Surrogate-model predictions

A nearest-neighbor pair of P substituting for Al and Hf in place of one Al atom in wurtzite AlN in P63mc was studied in ML-HSE06 (remark: shallow levels aren't counted), where its transition level above valence band (+1/-1) equals 4.4 eV.

A complex of a vacant Si site and interstitial F in α-quartz SiO2 was studied in ML-HSE06 (remark: shallow levels aren't counted), where its +1/0 thermodynamic level (from VBM) equals 1.54 eV.

A Cr_i interstitial beside a Mg_Hf substitution in monoclinic HfO2 in P21/c was studied in estimated HSE06 (remark: shallow levels aren't counted), where its thermodynamic charge transition level (+1/0) from the valence band equals 2.79 eV.

Within ML-estimated HSE06, a C_i interstitial next to a F_i interstitial in diamond (remark: shallow levels aren't counted) is found to have a -1/-2 level, VBM-referenced of 5.14 eV.

Within ML-predicted HSE06, iron replacing a gallium atom paired with zirconium replacing a gallium atom in wurtzite GaN in P63mc (remark: shallow levels aren't counted) is found to have an energy of the +1/0 transition above the valence band top of 2.13 eV.

Within surrogate HSE06, lutetium at a zirconium site next to substitutional scandium on the zirconium sublattice in baddeleyite (ZrO2) (remark: shallow levels aren't counted) is found to have a 0/-2 level relative to the VBM of 1.13 eV.